Compound  Symmetry  Method  net magnetization [μ_B/atom]
Ca₉YGaN₈  P1̄  ML-hybrid DFT (HSE06)  0.000
LaHBr₂  P6₃/mmc  ML-HSE06+D3  0.000
PCo₈Te₈  Fm3̄m  ML-DFT (r2SCAN)  0.001
GaOsSbO₆  Pm  ML-r2SCAN+U+rVV10  0.000